Estimates for ideal, clean interfaces

compound  method  remark  W<sub>sep</sub> [J m-2]
Y(0001) on W2C(101) (ζ-Fe2N structure)  ML-estimated r2SCAN+rVV10  this method has passed no lab check, and failed one on pairs that react  3.8
V<sub>3</sub>Ge (110) grown on MoSi<sub>2</sub> (001)  ML-estimated r2SCAN+rVV10  -  4.8
WC (10-10) grown on Tc (0001)  ML-estimated r2SCAN+rVV10  -  5.5
ZrPtGe (001) grown on Nb<sub>4</sub>AlC<sub>3</sub> (0001)  ML-estimated r2SCAN+rVV10  -  4.1